# ML estimates for real and hypothetical materials

Compound  Symmetry  System  Method  Remark  Result
Y$_{2}$Ir$_{5}$P$_{2}$(10-14) slab  R-3m  -  ML-r2SCAN  -  surface energy γ 1.81 J/m^2
Ca$_{2}$GaTaO$_{6}$(100) slab  C2/m  from the bulk band edges  ML-r2SCAN  -  ionization energy 7.04 eV
InP$_{0.5}$As$_{0.5}$–gallium antimonide heterointerface on a (001) InAs substrate  -  -  ML-HSE06+SOC  this method failed a lab check  VBO (InAs$_{0.5}$P$_{0.5}$ − GaSb) -0.72 eV
YMg$_{2}$Ge$_{2}$BiSe$_{9}$  Pnma  -  ML-DD-r2SCANH with spin-orbit coupling  -  estimated bandgap 2.23 eV
monolayer WSSe (Se side down) on Os(0001)  -  -  ML-r2SCAN+rVV10 with HSE06 band edges  this method failed a lab check  n-type SBH 0.96 eV
Cd$_{3}$SSe$_{2}$(100) slab  Fdd2  from the bulk band edges  ML-r2SCAN+rVV10  -  ionization energy 6.08 eV
BaNa$_{4}$Ga$_{6}$Ir$_{7}$  I-4  -  ML-r2SCAN  -  formation energy -0.30 eV atom⁻¹
FrCs$_{7}$Hg$_{24}$Pt$_{8}$  Pm-3m  -  ML-r2SCAN  -  formation energy -0.23 eV atom⁻¹
NaZn(BH$_{4}$)$_{3}$  R3  -  ML-r2SCAN  -  high-frequency dielectric constant ε$_{∞}$ 2.29
PbGeSe$_{3}$  P2$_{1}$/c  -  ML-r2SCAN  -  high-frequency dielectric constant ε$_{∞}$ (r2SCAN) 8.7
CuAu(101) on a B-terminated titanium diboride (0001) substrate  -  -  ML-r2SCAN+rVV10  this method failed a lab check  reversible work per unit area to separate the interface into two free surfaces 3.24 J/m^2
platinum silicide (011) on NdRhO$_{3}$(001)  -  -  ML-r2SCAN+rVV10 with HSE06 band edges  this method failed a lab check; 4f levels left out  n-type SBH 0.90 eV
Na$_{2}$InAlSb$_{4}$  Cc  -  ML-r2SCAN+rVV10  -  bulk modulus B 31.1 GPa
amorphous Al55Si41Y4 oxynitride with 50% N  -  -  ML-r2SCAN+rVV10  a learned potential made the glass  mass density 3.12 g/cm3
IrRh$_{2}$Pt$_{2}$(101) slab  I4/mmm  -  ML-r2SCAN  -  surface energy γ 2.44 J/m^2
Ba$_{2}$CuInS$_{4}$  C2  -  ML-HSE06  -  estimated bandgap 2.54 eV